Approximate values from a learned model for real and hypothetical materials (not simulated directly):

ML-r2SCAN+rVV10 run on trigonal BiF6SrTl [P-31c] finished: valence-band separation Ev1 − Ev2 = 0.280 eV
ML-r2SCAN+U run on LaMoO3 [R-3c] finished: longitudinal speed of sound = 5.97 km/s
ML-r2SCAN run on monoclinic Fe3O6Rh [P2/c] finished: total magnetic moment per atom = 0.001 μ_B/atom
ML-r2SCAN run on hexagonal Al3Rh2Y [P6/mmm] finished: ρλ = 13.4 ×10⁻¹⁶ Ω m²
ML-r2SCAN+rVV10 run on Sn(100) [I41/amd] on top of Pt2B(0001) [P63/mmc] finished: ΔΦ (Sn relative to Pt2B) = -1.30 eV
ML-r2SCAN+rVV10 run on rhombohedral Cr4MnTe8 [R-3m] finished: spin polarization of the density of states at the Fermi level = 61 %
ML-r2SCAN+rVV10 run on amorphous germanium-arsenic-tellurium (28 at.% Ge, 15 at.% As and 57 at.% Te) (remark: a learned potential made the glass) finished: average coordination number = 2.7
ML-r2SCAN+rVV10 shifted to the HSE06 gap run on trigonal Cl6CsSeTl [P312] finished: Abbe value = 12.5
ML-r2SCAN shifted to the HSE06 gap run on HgAl2TiO6 [R3] finished: direct absorption coefficient at 589 nm = 0.0 per μm
ML-r2SCAN+rVV10 with HSE06 band edges run on Cs(110) [Im-3m]/AgScO2(0001) [R-3m] interface (remark: this method failed a lab check) finished: p-type SBH = 2.39 eV
ML-r2SCAN run on rhombohedral GaNiTe [R-3m] finished: total magnetic moment per atom = 0.000 μ_B/atom
ML-r2SCAN+rVV10 run on monoclinic C14H12CoMo4O2 [C2/c] finished: bulk/shear modulus ratio = 1.89
ML-r2SCAN run on tetragonal Ag4LaMn5 [P4/mmm] finished: normalized volume derivative of the magnetic moment, (V/M)(dM/dV) = 0.34
ML-r2SCAN+rVV10 run on amorphous Zn-Te-O (cation ratio Zn:Te = 62:38) (remark: a learned potential made the glass) finished: mean bond length = 1.977 Å
ML-r2SCAN+rVV10 run on tetragonal K3NaTe16Y4 [P4/nbm] finished: TD derived from the average phonon frequency = 193 K
ML-r2SCAN run on trigonal CuIn2NaO4 [P-3m1] finished: atomization energy per atom = 4.25 eV/atom
ML-r2SCAN run on cubic CaO6SbSrY [F-43m] finished: non-SOC r2SCAN band gap = 4.55 eV
ML-r2SCAN run on tetragonal CrGaO6Pt [P42nm] finished: bulk/shear modulus ratio = 2.38
ML-r2SCAN run on orthorhombic AsGa2Rh5 [Pbam] finished: spectral reflectance R(λ) at 633 nm = 59.3 %
ML-r2SCAN run on orthorhombic Ag2CaO4Si [Immm] finished: largest phonon band gap = 218 1/cm
ML-r2SCAN+U run on K3MnCr3O8 [R-3m] finished: electron effective mass me* along the c direction = 3.0 mₑ
ML-r2SCAN+rVV10 shifted to the HSE06 gap run on monoclinic CaK2Te4Th [P2/m] finished: direct absorption coefficient at 589 nm = 0.0 per μm
ML-r2SCAN run on tetragonal AsBa2Mo3Pd4 [P-4m2] finished: spectral reflectance R(λ) at 650 nm = 50.3 %
ML-r2SCAN run on Mn3C2 [Fddd] finished: real relative permittivity (n² − k²) at 633 nm = 3.6